## FrNb2PS10 [Pc]
ML-r2SCAN results
effective mass (holes): 5.7 m₀

## Y4AlSeS2 [P2/m]
ML-r2SCAN results
estimated bandgap: 0.00 eV

## amorphous SiO2/HfO2 interface modified by an oxide layer of 75 at.% W and 25 at.% Dy on a cation basis
ML-r2SCAN results
remark: a learned potential made the glass; this method failed a lab check; the HfO2 is largely crystalline
change in threshold voltage: -0.201 V

## Re [P63/mmc], antimony dissolved at low concentration
ML-r2SCAN results
heat of solution ΔH_sol from the pure element: 1.67 eV

## TiAl(101) on VN(110)
ML-r2SCAN+rVV10 results
remark: this method failed a lab check
interfacial cleavage energy: 3.95 J m⁻²

## antifluorite Li2O(111) grown on cubic SrTiO3(100), coincidence cell 2
ML-r2SCAN+rVV10 with HSE06 band edges results
VBO (Li2O relative to SrTiO3): 0.29 eV

## Cu2MnHfS4 [I-42m]
ML-r2SCAN results
shear modulus G: 17.7 GPa

## 1L h-BN in contact with PdBi2
ML-r2SCAN+rVV10 results
rigid work of separation: 0.27 J m⁻²

## α-Ti3SiC2(0001)/cubic BeSe(111)A interface
ML-r2SCAN+rVV10 with HSE06 band edges results
remark: this method failed a lab check
E_c − E_F at the interface: 0.86 eV

## amorphous Si77Y19Ti4 oxynitride with 38% N
an ML model of a learned potential results
ρ_mass: 3.21 g/cc

## HoAl [Pm-3m], (310) facet
ML-r2SCAN results
work function Φ: 3.39 eV

## amorphous ZrO2 covered by crystalline Ta3Zn, interfacial oxygen 7 nm⁻²
ML-r2SCAN results
remark: a learned potential made the glass
unrelaxed work of adhesion: 2.98 J m⁻²

## Sn on amorphous ZrO2
ML-r2SCAN results
remark: a learned potential made the glass; this method failed a lab check
effective workfunction Φ_eff: 4.21 eV

## K2Pb2Se3 [C2/c], Se vacancy
ML-DD-RSH-CAM results
remark: further charges may be stable
charge-state transition level (+1/0) referenced to the VBM: 1.24 eV

## MnSiON [P2/m]
ML-HSE06 results
estimated bandgap: 0.04 eV

## Zr12TiIn3 [P4/mmm]
ML-r2SCAN results
estimated bandgap: 0.00 eV